zinc diarsenide (ZnAs$_2$) in P4$_3$2$_1$2 by ML-r²SCAN and r²SCAN+rVV10 → static permittivity 12.0
ordered Hg$_{0.5}$Zn$_{0.5}$S$_2$C$_2$N$_2$ in I-4 by ML-r²SCAN → static permittivity 6.36
Sr$_5$Al$_5$Te$_{13}$ in P-1 by ML-PBEsol+U → static permittivity 12.9
MnCdTe2Mo2O14 in P-421c by ML-HSE06 → static permittivity 14.1
BiTh$_7$O$_{16}$ in C2/m by ML-r²SCAN → static permittivity 24.7
MgCaO$_2$ in R-3m by ML-r²SCAN → static permittivity 14.1
barium metatantalate (BaTa$_2$O$_6$) in P-6m2 by ML-r²SCAN → static permittivity 34.1
Ba$_5$MgS$_6$ in C2/m by ML-r²SCAN and r²SCAN+rVV10 → static permittivity 19.1
La$_2$Al$_4$O$_9$ in P2$_1$2$_1$2 by ML-r²SCAN → static permittivity 14.4
CaPbFeNbO$_6$ in R3 by ML-PBEsol+U → static permittivity 71
Zn$_2$CaSeO$_6$ in P2$_1$ by ML-r²SCAN → static permittivity 12.9
LaB2NO7 in Pnma by ML-r²SCAN → static permittivity 8.3
Sr$_4$Sn$_8$W$_{12}$O$_{33}$ in Pccm by ML-r²SCAN+U and PBEsol+U → static permittivity 18.1
K$_2$NaVI$_6$ in Fm-3m by ML-r²SCAN+U+rVV10 and HSE06 → static permittivity 8.8
BeCdSi$_2$As$_4$ in I-4 by ML-r²SCAN → static permittivity 12.3
magnesium molybdate (MgMoO$_4$) in I4$_1$md by ML-r²SCAN+U and HSE06 → static permittivity 39.0
C11H11NO6 in P-1 by ML-r²SCAN → static permittivity 4.43
Hf$_2$Sc$_2$NiGeSe$_{10}$ in Cm by ML-r²SCAN and r²SCAN+rVV10 → static permittivity 17.8
MgNb$_4$VO$_{12}$ in P1 by ML-r²SCAN+U and HSE06 → static permittivity 21.0
Al4ZnCd7Bi4Te20 in P-1 by ML-r²SCAN and r²SCAN+rVV10 → static permittivity 16.7
Sr2PtRuO6 in C2/m by ML-r²SCAN → static permittivity 22.0
Ba$_5$As$_3$H in Pmna by ML-r²SCAN and r²SCAN+rVV10 → static permittivity 25.0
RbPaAs$_2$ in R-3m by ML-r²SCAN and r²SCAN+rVV10 → static permittivity 18.9
Ca$_7$NbSn$_2$N$_9$ in P2$_1$/m by ML-r²SCAN → static permittivity 22.5
Ti$_2$CdO$_4$ in I4$_1$/amd by ML-r²SCANh → static permittivity 17.4
Fr$_4$RbAu$_5$ in P2/m by ML-HSEsol → static permittivity 9.7
arsine (AsH$_3$) in P2$_1$3 by ML-r²SCAN and r²SCAN+rVV10 → static permittivity 4.31
BaSm2PdO5 in P4/mbm by ML-r²SCAN → static permittivity 22.9
YZrO$_2$N in Pnma by ML-r²SCAN → static permittivity 39.9
K$_2$Li$_2$TiO$_4$ in P-1 by ML-r²SCAN → static permittivity 8.3
CrSb(PO$_4$)$_2$ in P2$_1$/m by ML-r²SCAN+U and HSE06 → static permittivity 9.8
YCuOBr$_2$ in Cmme by ML-r²SCAN → static permittivity 10.3